Wherever a method is named below, the value is a machine-learned estimate of what it would give, not a calculation or measurement. Some random noise has been added.

For the relaxed adhesion energy (work per area to split the interface, minimized over which surface keeps the impurity) for the Cu(001)/N-ended TaN(0001) (tungsten carbide structure) junction incorporating 5.8 atoms/nm² of B (remark: this method has passed no lab check, and failed one on pairs that react), the surrogate r2SCAN+rVV10 value is 2.1 J/m2.
The surrogate r2SCAN+rVV10 data give the work of adhesion (energy per area to part the interface into relaxed surfaces, leaving the impurity where the energy is lower) for the Sb(0001)-on-tugarinovite-type WO2(111) interface carrying 4.6 atoms/nm² of Cl (remark: this method has passed no lab check, and failed one on pairs that react) as 0.33 J/m².
The predicted separation energy per unit area (after relaxation, impurity kept on the side that minimizes the energy) for Ni(001) deposited over 11.9 atoms/nm² of Mg on SrO-ended cubic perovskite-type SrTiO3(001) (remark: not checked against measurements), using surrogate r2SCAN, is 0.4 J/m².
The table lists the surrogate r2SCAN relaxed film-substrate work of separation for the Sb(0001)-on-C-ended W2C(110) (ζ-Fe2N structure) interface carrying H at a dose of 3.3e14 cm^-2 (remark: not checked against measurements) as 0.8 J/m².
The surrogate r2SCAN+rVV10 result for the work of separation (relaxed separated slabs minus the joined interface, per unit area, with the impurity on its preferred side) of a layer of Cr(110) on a substrate of Si3N4(10-10) (β-silicon nitride structure) with 7.3e14 Zr atoms per square centimetre sandwiched between them (remark: this method failed its lab check) is about 3.5 J/m2.
At the surrogate r2SCAN level, the work of separation (relaxed, with the impurity staying on whichever surface gives the lower energy) for the Ag(001)-on-HfO2(210) (polar orthorhombic hafnia structure) interface carrying S at 4.4 atoms per nm² (remark: not checked against measurements) is about 0.60 J/m2.
The value we adopt for the surrogate r2SCAN separation energy per unit area (after relaxation, impurity kept on the side that minimizes the energy) of an interface holding 7.3 N atoms per square nanometre between CuZn(110) and Co2Si-type Ni2Si(210) (remark: not checked against measurements) is 2.00 J/m².
For the interface between CuZn(110) and GaN(10-10) (wurtzite structure) containing Cl at 9.1 atoms per nm² (remark: not checked against measurements), the work of separation (relaxed, with the impurity staying on whichever surface gives the lower energy) expected from surrogate r2SCAN is 0.17 J/m2.
According to surrogate r2SCAN, the impurity-modified work of separation for Ir(111) on tetragonal zirconia-type HfO2(101) with 0.43 ML of N trapped beneath the film (remark: not checked against measurements) equals 0.46 J/m2.
Here the relaxed work of separation for β-gallia-type Al2O3(100) covered first with S impurities at 1.0e15 cm⁻² and then with RuAl(110) (remark: not checked against measurements) is given by surrogate r2SCAN as 0.06 J/m2.
Using surrogate r2SCAN+rVV10, we find that the relaxed work of adhesion for Pd(111)/MoC(10-10) (tungsten carbide structure) with 4.9e14 atoms/cm² of B between film and substrate (remark: this method has passed no lab check, and failed one on pairs that react) is 3.2 J/m².
